* Ti0.55Ge0.27Sb0.11Te0.07 glass: ML-r2SCAN+rVV10 (remark: a learned potential made the glass) Young's modulus (Y) 96 GPa
* amorphous Al39W34Ge19Ga8 oxide: ML-r2SCAN+rVV10 (remark: a learned potential made the glass) Young's modulus (Y) 59 GPa
* amorphous Zn53Sn21Ge15W11 oxide: ML-r2SCAN+rVV10 (remark: a learned potential made the glass) Young's modulus (Y) 89 GPa
* aluminum lead oxynitride glass (Al0.58Pb0.42O0.174N0.744): ML-r2SCAN+rVV10 (remark: a learned potential made the glass) Young's modulus (Y) 82 GPa
* Co0.73B0.19Zr0.08 glass: ML-r2SCAN (remark: a learned potential made the glass; the modulus is about 15% above a fully relaxed glass's) Young's modulus (Y) 169 GPa
* amorphous P73Nb21Ti6 oxide: ML-r2SCAN+rVV10 (remark: a learned potential made the glass) Young's modulus (Y) 60 GPa
* silicon-nitrogen-hydrogen glass (50 at.% Si, 26 at.% N and 24 at.% H, mass density 1.981 g cm⁻³): ML-r2SCAN+rVV10 (remark: a learned potential made the glass) Young's modulus (Y) 80 GPa
* amorphous Si75Ca25 oxynitride with 8% N: ML-r2SCAN+rVV10 (remark: a learned potential made the glass) Young's modulus (Y) 75 GPa
* amorphous Ge60In6Te29Se5: ML-r2SCAN+rVV10 (remark: a learned potential made the glass) Young's modulus (Y) 44.1 GPa
* Si0.43Nb0.29Ta0.28O2.29 glass: ML-r2SCAN+rVV10 (remark: a learned potential made the glass) Young's modulus (Y) 67 GPa
* amorphous Hf57Al30Si13 oxide: ML-r2SCAN+rVV10 (remark: a learned potential made the glass) Young's modulus (Y) 140 GPa
* La0.42Ta0.4Hf0.18O1.99 glass: ML-r2SCAN+rVV10 (remark: a learned potential made the glass) Young's modulus (Y) 94 GPa
* Si0.64Zn0.29Ge0.07O1.71 glass: ML-r2SCAN+rVV10 (remark: a learned potential made the glass) Young's modulus (Y) 62 GPa
* amorphous Ta61Si23P16 oxide: ML-r2SCAN+rVV10 (remark: a learned potential made the glass) Young's modulus (Y) 76 GPa
* Ge0.43In0.28S0.17Se0.12 glass: ML-r2SCAN+rVV10 (remark: a learned potential made the glass) Young's modulus (Y) 51.4 GPa
* Fe0.7Ni0.23B0.07 glass: ML-r2SCAN (remark: a learned potential made the glass; the modulus is about 15% above a fully relaxed glass's) Young's modulus (Y) 144 GPa
* Ga0.85Ca0.15O1.43 glass: ML-r2SCAN+rVV10 (remark: a learned potential made the glass) Young's modulus (Y) 103 GPa
* Cu0.46Mo0.32Nb0.22 glass: ML-r2SCAN (remark: a learned potential made the glass; the modulus is about 15% above a fully relaxed glass's) Young's modulus (Y) 126 GPa
* amorphous Fe45Ta33Sc17Sr5: ML-r2SCAN (remark: a learned potential made the glass; the modulus is about 15% above a fully relaxed glass's) Young's modulus (Y) 84 GPa
* Ge0.8Mg0.2O1.8 glass: ML-r2SCAN+rVV10 (remark: a learned potential made the glass) Young's modulus (Y) 65 GPa
* amorphous Si86Nb14 oxide: ML-r2SCAN+rVV10 (remark: a learned potential made the glass) Young's modulus (Y) 62 GPa
* Te0.54Sb0.24Si0.22 glass: ML-r2SCAN+rVV10 (remark: a learned potential made the glass) Young's modulus (Y) 20.2 GPa
* Ag0.54In0.24Ge0.22 glass: ML-r2SCAN+rVV10 (remark: a learned potential made the glass) Young's modulus (Y) 52.1 GPa
* silicon aluminum calcium oxynitride glass (Si0.6Al0.25Ca0.15O0.26N0.977): ML-r2SCAN+rVV10 (remark: a learned potential made the glass) Young's modulus (Y) 185 GPa
* Zr0.69Y0.17Si0.14O1.92 glass: ML-r2SCAN+rVV10 (remark: a learned potential made the glass) Young's modulus (Y) 126 GPa
* Hf0.4Ge0.32Si0.28Ox glass: ML-r2SCAN+rVV10 (remark: a learned potential made the glass) Young's modulus (Y) 82 GPa
* C0.53Mg0.26H0.21 glass (mass density 2.309 g cm⁻³): ML-r2SCAN+rVV10 (remark: a learned potential made the glass) Young's modulus (Y) 158 GPa
* amorphous In77S11Zn10Zr2 oxide: ML-r2SCAN+rVV10 (remark: a learned potential made the glass) Young's modulus (Y) 99 GPa
* amorphous W43Al22Ni21Mo14: ML-r2SCAN (remark: a learned potential made the glass; the modulus is about 15% above a fully relaxed glass's) Young's modulus (Y) 184 GPa
* Te0.65Hf0.23Al0.12O1.94 glass: ML-r2SCAN+rVV10 (remark: a learned potential made the glass) Young's modulus (Y) 60 GPa
* In0.46Ga0.46W0.08O1.62 glass: ML-r2SCAN+rVV10 (remark: a learned potential made the glass) Young's modulus (Y) 104 GPa
* zirconium hafnium oxynitride glass (Zr0.55Hf0.45O0.8N0.8): ML-r2SCAN+rVV10 (remark: a learned potential made the glass) Young's modulus (Y) 157 GPa